Estimated by a model fitted to DFT

Crystal  Space group  Case  Functional  Remark  Result
baddeleyite-type HfO₂  -  boron–lithium defect pair (B(Hf)–Liᵢ)  surrogate hybrid DFT (HSE06)  shallow levels aren't counted  (-/2-) thermodynamic transition level above the valence band edge 5.12 eV
4H-SiC  P6₃mc  tantalum–nitrogen defect pair (Ta(Si)–Nᵢ)  ML-hybrid DFT (HSE06)  shallow levels aren't counted  (0/-) thermodynamic transition level above the valence band edge 2.92 eV
HfSiO₄  I4₁/amd  aluminum–iodine defect pair (Al(Si)–I(O))  surrogate hybrid DFT (HSE06)  shallow levels aren't counted  (2+/+) thermodynamic transition level above the valence band edge 1.24 eV
wurtzite AlN  -  lithium–carbon defect pair (Li(Al)–Cᵢ)  ML-predicted hybrid DFT (HSE06)  shallow levels aren't counted  (+/0) thermodynamic transition level above the valence band edge 1.73 eV
alpha-quartz SiO₂  P3₂21  fluorine–silicon defect pair (F(O)–Si(O))  surrogate hybrid DFT (HSE06)  shallow levels aren't counted  (-/3-) thermodynamic transition level above the valence band edge 7.42 eV
hexagonal GaN  -  germanium–beryllium defect pair (Ge(Ga)–Beᵢ)  ML-predicted hybrid DFT (HSE06)  shallow levels aren't counted  (3+/+) thermodynamic transition level above the valence band edge 2.68 eV
β-Ga₂O₃  -  beryllium–oxygen defect pair (Be(Ga)–Oᵢ)  estimated hybrid DFT (HSE06)  shallow levels aren't counted  (-/3-) thermodynamic transition level above the valence band edge 3.87 eV
bixbyite In₂O₃  -  beryllium–beryllium defect pair (Be(In)–Beᵢ)  ML-predicted hybrid DFT (HSE06)  shallow levels aren't counted  (2+/+) thermodynamic transition level above the valence band edge 0.27 eV
C  Fd-3m  vanadium (V, which isn't a vacancy) on C's site next to a vacancy of C  estimated hybrid DFT (HSE06)  shallow levels aren't counted  (2-/3-) thermodynamic transition level above the valence band edge 5.14 eV
MgO  Fm-3m  C on O's site next to Ga on Mg's site  ML-hybrid DFT (HSE06)  shallow levels aren't counted  (+/0) thermodynamic transition level above the valence band edge 2.64 eV
2H-MoS2  P63/mmc  Mg on Mo's site next to Mg on Mo's site  ML-hybrid DFT (HSE06)  shallow levels aren't counted  (-/2-) thermodynamic transition level above the valence band edge 0.68 eV
monoclinic ZrO2  P21/c  As on Zr's site next to interstitial H  ML-predicted hybrid DFT (HSE06)  shallow levels aren't counted  (2+/0) thermodynamic transition level above the valence band edge 2.88 eV